Machine-learning estimates for materials that may not exist (not simulated directly)

We ran ML-r2SCAN meta-GGA on monoclinic Au₅TeS₆ [C2/m] and found that its root-mean-square Fermi velocity is 3.9 ×10⁵ m/s.